1. Ag2SbAsO6 in Imma: ML-r2SCAN meta-GGA electronic contribution to the dielectric constant from r2SCAN 4.91
2. amorphous 51SiO2·49HfO2: ML-r2SCAN+rVV10 (remark: a learned potential made the glass) mass density 5.47 g/cm³
3. Hg0.3125Mg0.6875S0.625Te0.375/AlSb (substrate: InAs(001)): ML-HSE06 + SOC (remark: this method failed a lab check) electron barrier from Hg0.3125Mg0.6875S0.625Te0.375 into AlSb 0.91 eV
4. CdP2 in I4122, Se on P's site: ML-r2SCAN with HSE06 band edges (remark: further charges may be stable) charge-state transition level (+/0) referenced to the VBM 1.38 eV
5. amorphous As33Ge20Se34Te13: ML-r2SCAN+D3 (remark: a learned potential made the glass) formation energy per atom -0.01 eV/atom
6. Mg6Rb3K3Te3Se20 in R3m: ML-r2SCAN+rVV10 electron band mass 0.55 m₀
7. Zn0.0625Mg0.9375S0.0625Se0.9375/GaSb (substrate: GaSb(001)): ML-HSE06 + SOC (remark: this method failed a lab check) hole barrier from Zn0.0625Mg0.9375S0.0625Se0.9375 into GaSb -2.20 eV
8. WRb6O4F4 in P-1: ML-r2SCAN meta-GGA electron band mass 1.05 m₀